Surrogate-model predictions

[estimated r2SCAN+rVV10] CaSnF6(01-12) on AlAs(110): work of separation = 0.8 J/m²